Estimates, from a fitted model

Columns: ML-estimated thermal conductivity [W/(cm K)]; ML-estimated bulk modulus [GPa]; ML-estimated Debye temperature [K]
NiNbS₂: 0.0416, 104, 359
Tl₇SbSe₅: 0.00318, 23.2, 112
MoBa₃Se₅: 0.0078, 40.4, 184
Zr₁.₁₂Ir₀.₅₈₈Pt₀.₃₉₂Sb₀.₉: 0.052, 153, 277
Cd₀.₉₇Be₀.₀₃S: 0.073, 62, 219
Ga2CdGeS6 (R3): 0.0147, 42.1, 272
Ga4GeS7: 0.0175, 39.5, 293
Mg₀.₁Fe₁.₉SiO₄: 0.0296, 143, 521